# Machine-learning estimates for known or invented materials (not first-principles results)

ML-r2SCAN+rVV10 with HSE06 band edges predicts that P on S's site in GeS2 (I41/acd) (remark: further charges may be stable) has a transition level above valence band (+1/0) of 0.91 eV.